Estimates for ideal, clean interfaces

cubic Pd₃Sn(111)/orthorhombic Si₂N₂O(010) interface
functional: surrogate r2SCAN+rVV10
remark: this method failed a lab check: work of separation
W_sep: 1.7 J m⁻²

cubic ScNiSb(110)/cubic HfPdSn(110) interface
functional: surrogate r2SCAN+rVV10
W_sep: 3.8 J m⁻²

P21/c MoO2(010) on Pnma NdRhO3(011)
functional: surrogate r2SCAN+rVV10
remark: this method failed a lab check: work of separation
W_sep: 2 J m⁻²

hexagonal YCu₅(112̄1)/hexagonal LaCu₂(0001) interface
functional: surrogate r2SCAN+rVV10
W_sep: 2.9 J m⁻²